Surrogate-model predictions

| Formula | Symmetry | Case | Theory | Remark | Result |
|---|---|---|---|---|---|
| β-Ga2O3 | - | nearest-neighbour pair of Br at a site normally held by O and the Li-on-Ga substitution | estimated HSE06 | shallow levels aren't counted | transition level for +2/+1 relative to the VBM 0.74 eV |
| β-Si3N4 | - | Ti-on-Si substitution and the Zr_Si substitutional defect side by side | ML-predicted HSE06 | shallow levels aren't counted | ε(-1/-2) above the valence band maximum 4.7 eV |
| cubic diamond (C) | - | complex formed by N at a substitutional site and vanadium at a substitutional site | ML-HSE06 | shallow levels aren't counted | donor level (0/+) above Ev 2.37 eV |
| InGaZnO4 | P2/m | tin on the zinc site next to a V_Zn vacancy, an ordered alloy | estimated HSE06 | shallow levels aren't counted | transition level above valence band (+2/+1) 0.61 eV |